Approximate values: calculated results with some random noise added.

The approximate dielectric-dependent hybrid+SOC prediction for the valence-band edge of the first layer above that of the second layer of the junction between β-Ga$_2$O$_3$ and β-Ga$_{1.75}$Al$_{0.25}$O$_3$, pseudomorphic on β-Al$_{1.5}$In$_{0.5}$O$_3$(−201) (remark: this method failed a lab check: barrier for holes) is -0.11 eV.
Here the E$_F$ − E$_v$ at the interface for LuSi on Si(110), with segregated Pt (remark: this method failed its lab check) is given by approximate r2SCAN with HSE06 band edges as about 0.5 eV.
Checked the approximate r2SCAN migration barrier for 3D percolation for vacancy-mediated germanium diffusion on the gallium sublattice in gallium monoarsenide (#216, zinc-blende, -2 charge state) and got about 2.25 eV.
The short answer is that the approximate HSE06 binding energy of the complex for Fermi level at the host's own trapped hole's level (energy cost of separating the pair) for the zirconium-hydrogen pair (Zr$_{\mathrm{La}}$–H$_{\mathrm{i}}$) in hexagonal lanthanum sesquioxide (#164) is 0.2 eV.
What does approximate r2SCAN give for the trap level E$_t$ − E$_v$ (2−/0) of the fluorine-nitrogen pair (F$_{\mathrm{O}}$–N$_{\mathrm{O}}$) in alpha-quartz silicon(IV) oxide (#154) (remark: F_O–N_O(0) has rearranged away from the named sites)? about 6.38 eV.
Evaluating the interface separation energy for R-3m Ba2NF(10-14) on P-4m2 AlInAs2(100) [zincblende (110)] with approximate r2SCAN+rVV10 gives about 0.24 J/m2.
Note on the gallium-silicon pair (Ga$_{\mathrm{Al}}$–Si$_{\mathrm{Al}}$) in theta-aluminum(III) oxide: lowest energy found at a separation of 4.17 Å relative to the nearest-neighbor pair (charge state +1) with approximate r2SCAN is about 0.01 eV.
Our approximate HSE06 estimate of the E$_{mig}$ within the (0 0 1) plane for vacancy-mediated chlorine diffusion on the sulfur sublattice in moly disulfide (#194, bulk 2H, +1 charge state) (remark: In r2SCAN, at the highest saddle, a mostly empty level lies below the host's valence edge, so the defect may not quite hold this charge there) is about 3.61 eV.
Within approximate r2SCAN+rVV10 with HSE06 band edges, the valence-band edge of the film above that of the substrate for the hexagonal CrSi$_2$(10-10)/orthorhombic GeSe(001) heterojunction comes to -0.27 eV.
